Crystal	Space group	Theory	Plasma energy [eV]
Y₂RuPt₃P₄	P4̄m2	ML-DFT (r2SCAN)	3.34
Ca₂LaAl₆	P6/mmm	ML-DFT (r2SCAN)	3.93
LiV₄C₄	R3̄	ML-DFT (r2SCAN)	2.85
La₆IrPt₃	P2₁/c	ML-DFT (r2SCAN)	1.88
Hf₈Zn₄Cu₄Ge₂Ir	P4₂/mmc	ML-DFT (r2SCAN)	2.38
La₂InNi₉	P4/mmm	ML-DFT (r2SCAN)	2.73
La₃Pt₂Au	Cmmm	ML-DFT (r2SCAN)	4.96
HfGaCu6	Pmm2	ML-DFT (r2SCAN)	4.57
Y3GeOSe	P21/m	ML-DFT (r2SCAN)	2.18
La₄YSe₅	I4/m	ML-r2SCAN+rVV10	4.89
CrCoPd₂	I4/mmm	ML-DFT (r2SCAN)	4.13
Nb4Rh2Au	R-3m	ML-DFT (r2SCAN)	4.40
Y8Ge5Bi	I-4	ML-DFT (r2SCAN)	1.43
In7Pd6Au5	C2/m	ML-DFT (r2SCAN)	5.50
Ba8Pt2Sb	C2/m	ML-DFT (r2SCAN)	1.44
Sb₇Hf₃	C2/m	ML-DFT (r2SCAN)	3.09
Mg₄Sc₅C₄S₅	P3̄m1	ML-DFT (r2SCAN)	2.46
Ti₂TaNi₉	P4/mmm	ML-DFT (r2SCAN)	2.62
SrY₅	Cmmm	ML-r2SCAN+rVV10	1.95
Ca₂Au₇Ge₂	C2/m	ML-DFT (r2SCAN)	4.43
AcMgIn₂	Pnma	ML-DFT (r2SCAN)	2.60
Pd₃AgSi	C2/m	ML-DFT (r2SCAN)	5.16
Y₅NbRu₆	Immm	ML-DFT (r2SCAN)	5.40
CaV₄Zn₅	P3̄1m	ML-DFT (r2SCAN)	2.33
CaAu₂Al₅	Immm	ML-DFT (r2SCAN)	4.99
ScMgAuSn	Pmmm	ML-DFT (r2SCAN)	5.46
Mo₅B₂P	I4/mcm	ML-DFT (r2SCAN)	4.95
Ag₃RuCu	C2/m	ML-DFT (r2SCAN)	4.63
Sc₄FeGa₁₂	Im3̄m	ML-DFT (r2SCAN)	3.57
TiCu9Zn2	P4/mmm	ML-DFT (r2SCAN)	4.36
Sc₂Hf₃C₄	C2/m	ML-DFT (r2SCAN)	2.87
La₉Fe₇Ni₈Ge₁₅	P2₁/c	ML-DFT (r2SCAN)	1.35